Machine-learning estimates, not calculations

Q: What does surrogate r2SCAN give for interstitial Mo atoms [+2] in anatase TiO2?
A: The migration barrier is 1.46 eV.

Q: What does estimated r2SCAN give for vacancy-mediated Si_Ge (V_Ge partner), q = -1 in Ge (diamond-cubic)?
A: The diffusion barrier is 0.97 eV.

Task: estimate the ML-r2SCAN result for the +1 state of interstitially diffusing As in MgO in Fm-3m (rock-salt).
Answer: diffusion barrier 1.08 eV

Q: What does estimated r2SCAN give for the Bi interstitial in charge state +3 in zircon, ZrSiO4?
A: The migration barrier is 0.84 eV.

Q: What does ML-estimated r2SCAN give for interstitial S [0] in Al2O3 (corundum)?
A: The energy barrier for diffusion (excluding formation) is 1.37 eV.

Q: What does ML-predicted HSE06 give for Si-site Ta with an adjacent Si vacancy in charge state -1 in silicon?
A: The long-range migration barrier is 2.28 eV.

Task: estimate the surrogate r2SCAN result for interstitial Be diffusion in C in Fd-3m (diamond-cubic, charge +2).
Answer: diffusion barrier 0.86 eV

Q: What does ML-estimated r2SCAN give for migration of interstitial hafnium in ZrO2 in P42/nmc (tetragonal, charge +4)?
A: The long-range migration barrier is 2.6 eV.

Task: estimate the ML-estimated r2SCAN result for Ge_Cd with a neighbouring V_Cd [-2] in CdTe (zinc-blende).
Answer: activation energy for migration 1.52 eV

Q: What does surrogate r2SCAN give for interstitial Fe atoms, q = +1 in GeO2 (rutile)?
A: The energy barrier for diffusion (excluding formation) is 0.38 eV.

Task: estimate the ML-r2SCAN result for interstitial antimony diffusion in Y3Al5O12 in Ia-3d (garnet, charge +3).
Answer: migration barrier 1.47 eV

Q: What does ML-estimated r2SCAN give for substitutional P on the N sublattice diffusing with a N vacancy [+3] in Si3N4 (β-phase)?
A: The energy barrier for diffusion (excluding formation) is 3.83 eV.

Task: estimate the ML-predicted r2SCAN result for Mo(i) in the 0 charge state in wurtzite AlN.
Answer: migration barrier 2.19 eV

Q: What does estimated HSE06 give for Mn in interstitial configuration in charge state +1 in ZnSe (zinc-blende)?
A: The migration enthalpy is 0.51 eV.

Task: estimate the estimated r2SCAN result for interstitial S atoms carrying total charge 0 in YOF in R-3m (rhombohedral).
Answer: migration barrier 1.09 eV

Task: estimate the estimated r2SCAN result for C-site Ta with an adjacent C vacancy, q = -1 in SiC in P63mc (4H).
Answer: kinetic barrier to long-range diffusion 4.3 eV

Task: estimate the estimated r2SCAN result for interstitial Nb carrying total charge +1 in zinc-blende GaP.
Answer: long-range migration barrier 1.48 eV

Task: estimate the ML-r2SCAN result for Si on O moving with a neighbouring V_O in charge state 0 in Y2O3 in Ia-3 (bixbyite).
Answer: diffusion barrier 2.45 eV

Task: estimate the surrogate r2SCAN result for P on the Ti site paired with a Ti vacancy in C54 TiSi2.
Answer: migration barrier 3.6 eV

Task: estimate the surrogate r2SCAN result for Hf on the Be site paired with a Be vacancy in the 0 charge state in BeO (wurtzite).
Answer: migration barrier 2.53 eV

Q: What does ML-predicted r2SCAN give for the Be_Ti–V_Ti complex in TiN in Fm-3m (rock-salt)?
A: The activation energy for migration is 2.99 eV.

Task: estimate the ML-HSE06 result for interstitially diffusing Lu with charge +3 in Ga2O3 (β-phase).
Answer: migration barrier 1.27 eV

Task: estimate the ML-estimated r2SCAN result for the +2 state of the interstitial Mn atom in Hf0.5Zr0.5O2 in hafnia's polar orthorhombic form, with Hf and Zr in alternate (001) planes.
Answer: kinetic barrier to long-range diffusion 2.44 eV

Task: estimate the ML-HSE06 result for Si in interstitial configuration in the +4 charge state in Cu2O (cuprite).
Answer: hopping barrier for long-range diffusion 1.14 eV